Sulfur-site arsenic in Cu2GeS3 (copper germanium sulphide) (Cc, No. 9) was studied in ML-r²SCAN with HSE06 band edges (remark: further charges may be stable), where its acceptor ionization energy (0/1−) equals 0.19 eV.

Oxygen-site nitrogen in BaCd2O3 (Imm2, No. 44) was studied in ML-r²SCAN with HSE06 band edges (remark: further charges may be stable), where its acceptor ionization energy (0/1−) equals 1.50 eV.

W vacancy in BaHfWN4 (P21/m) was studied in ML-r²SCAN with HSE06 band edges (remark: further charges may be stable), where its acceptor ionization energy (0/1−) equals 2.47 eV.

Sb on Ge's site in Ca2GeO4 (Pnma) was studied in ML-DD-RSH-CAM (remark: further charges may be stable), where its acceptor ionization energy (0/1−) equals 5.84 eV.

Within ML-HSE06 hybrid DFT, a tellurium vacancy in LiMg2InTe4 (I-42m, No. 121) (remark: further charges may be stable) is found to have an acceptor ionization energy (0/1−) of 2.43 eV.

Within ML-r²SCAN with HSE06 band edges, hydrogen-site cobalt in Be5H2Se4 (I-4, No. 82) (remark: further charges may be stable) is found to have an acceptor ionization energy (0/1−) of 2.39 eV.

Within ML-DD-RSH-CAM, a lithium vacancy in LiHgO (C2/m, No. 12) (remark: further charges may be stable) is found to have an acceptor ionization energy (0/1−) of 0.78 eV.

Within ML-r²SCAN+rVV10 with HSE06 band edges, barium-site potassium in Ba2CaBi2 (Cmc21, No. 36) (remark: further charges may be stable) is found to have an acceptor ionization energy (0/1−) of 0.05 eV.

Arsenic-site silicon in ZnAs (zinc monoarsenide) (Pbca, No. 61) was studied in ML-DD-RSH-CAM (remark: further charges may be stable), where its acceptor ionization energy (0/1−) equals 0.00 eV.

Within ML-r²SCAN with HSE06 band edges, silicon-site indium in Si2ON2 (disilicon dinitride oxide) (Cmc21, No. 36) (remark: further charges may be stable) is found to have an acceptor ionization energy (0/1−) of 1.36 eV.

A rubidium vacancy in RbTlHgBr4 (P21/m, No. 11) was studied in ML-HSE06 hybrid DFT (remark: further charges may be stable), where its acceptor ionization energy (0/1−) equals 0.67 eV.

Within ML-r²SCAN with HSE06 band edges, interstitial H in BaCu2Se2 (Pnma) (remark: further charges may be stable) is found to have an acceptor ionization energy (0/1−) of 0.76 eV.